A fitted model's guesses for real and hypothetical materials (not simulated directly)

When Fm-3m NaBr(100) on Pnma Sr2Si(100) is calculated with ML-r2SCAN+rVV10 with HSE06 band edges, the VBM of the film relative to the substrate is -4.31 eV. We ran ML-r2SCAN meta-GGA on a (001) slab of DyRh₂Ga₂ intermetallic (I4/mmm, No. 139) and found that its workfunction is 2.85 eV. When monolayer PtTe2 on Mo(111) is calculated with ML-r2SCAN+rVV10, the Wad (unrelaxed) is 2.62 J m⁻². We ran ML-r2SCAN+rVV10 with HSE06 band edges on O vacancy in YInGa4Ag6O12 (I-4) (remark: further charges may be stable) and found that its (0/−) thermodynamic transition level above the valence band edge is 1.83 eV. When niobium(IV) diphosphate (Fdd2, No. 43) is calculated with ML-r2SCAN meta-GGA, the predicted bandgap is 0.86 eV. We ran ML-r2SCAN meta-GGA on Pd₁₅TaTe₈Se₈ (P1, No. 1) and found that its bulk modulus is 71 GPa. When single-layer PtSe₂ contacted by Au(111) is calculated with ML-r2SCAN+rVV10, the Wad (unrelaxed) is 0.80 J m⁻². When the hydrazine bisborane(100) surface (Aem2, No. 39) (from the bulk band edges) is calculated with ML-HSE06 hybrid DFT, the IP is 7.69 eV. We ran ML-r2SCAN+rVV10 on single-layer WSe₂ contacted by Rh(110) and found that its Wad (unrelaxed) is 1.39 J m⁻². We ran ML-HSE06 hybrid DFT on aluminum on the silicon site (Al(Si)) in Ag₂ZnSiTe₄ (I4̄, No. 82) (remark: further charges may be stable) and found that its (0/−) thermodynamic transition level above the valence band edge is 0.04 eV. When Ba₃Ac₂Zn₆Sn₁₂ intermetallic (P4/nmm, No. 129) is calculated with ML-r2SCAN meta-GGA, the bulk resistivity at room temperature is 50 μΩ-cm. When amorphous Ta67Al24Zr9 oxide is calculated with ML-r2SCAN+rVV10 (remark: a learned potential made the glass), the elastic modulus is 99 GPa. We ran ML-r2SCAN meta-GGA on HgBeTe₂ (mercury beryllium telluride) (P1, No. 1) and found that its ion-clamped dielectric constant (r²SCAN) is 9.5. When an isolated Si solute atom in elemental bismuth (C2/m, No. 12) is calculated with ML-r2SCAN+rVV10, the solution energy referenced to the solute's elemental chemical potential is 1.05 eV. We ran ML-r2SCAN+rVV10 on a (101̄0) slab of Sr₃IrN₃ (strontium iridium nitride) (P6₃/m, No. 176) and found that its surface energy σ is 0.92 J m⁻². We ran ML-HSE06 hybrid DFT on Ra₂CaPuO₆ (radium calcium plutonium oxide) (C2/m, No. 12) and found that its ε∞ is 4.08. When Hf₂ZrAuGa₃As₄ (R3̄m, No. 166) is calculated with ML-r2SCAN meta-GGA, the plasma frequency is 3.28 eV. When the Cu(111)/MoSi₂(001) interface is calculated with ML-r2SCAN+rVV10 (remark: this method failed a lab check), the ideal work of separation is 3.31 J m⁻². We ran ML-r2SCAN meta-GGA on Ba₂Au₆Ge (barium gold germanide) (P3̄m1, No. 164) and found that its predicted bandgap is 0.00 eV. When single-layer ZrSe₂ contacted by RuO₂(110) is calculated with ML-r2SCAN+rVV10 with HSE06 band edges (remark: this method failed a lab check), the Ec − EF at the interface is 0.57 eV. When InAsSe (P1̄, No. 2) is calculated with ML-DD-RSH-CAM with spin-orbit coupling, the predicted bandgap is 1.21 eV. We ran an ML model of the study of adsorption in HSE06 (starting from r2SCAN's structures) on a (311) slab of CuAu₂Mg intermetallic (Fm3̄m, No. 225) and found that its HSE06 adsorption energy of OH is -0.43 eV. We ran ML-r2SCAN meta-GGA on Y2WOs3Si4 (C222) and found that its G is 79 GPa. When Si0.09375Ge0.90625/Al0.375Ga0.625As on AlP(001) is calculated with ML-HSE06 with spin–orbit coupling (remark: this method failed a lab check), the VBM of the first layer relative to the second layer is 0.80 eV. When the La₄N₂Se₂S(201̄) surface (C2/m, No. 12) (from the bulk band edges) is calculated with ML-HSE06 hybrid DFT, the IP is 5.11 eV. We ran an ML model of the study of a defect (r2SCAN+rVV10, against HSE06's band edges) on sulfur on the chlorine site (S(Cl)) in Ag₂HfI₂Cl₄ (P2/c, No. 13) (remark: further charges may be stable) and found that its ΔHf of the defect at EF = E_VBM + Eg/2 in its most favorable growth limit is 0.40 eV. We ran ML-r2SCAN with HSE06 band edges on LaSn₃ on AlAs(110) (remark: this method failed a lab check) and found that its Ec − EF at the interface is 0.96 eV. We ran ML-r2SCAN meta-GGA on Zr₄Au₂₁Se₈ (zirconium gold selenide) (P2₁/c, No. 14) and found that its G is 21.5 GPa. We ran ML-r2SCAN+rVV10 on the RuAl(110)/corundum-structured Al₂O₃(0001) interface (remark: this method failed a lab check) and found that its ideal work of separation is 1.37 J m⁻². We ran ML-r2SCAN+U on NiMgMnF6 (P4mm) and found that its effective hole mass is 9.5 m_e. We ran ML-r2SCANh on Mg₂SnZrN₄ (magnesium tin zirconium nitride) (Pc, No. 7) and found that its static relative permittivity is 10.8. We ran ML-r2SCAN+rVV10 with HSE06 band edges on Cmcm TaB(010) on R3m Sb2TeSe2(0001) (remark: this method failed a lab check) and found that its Ec − EF at the interface is -0.11 eV.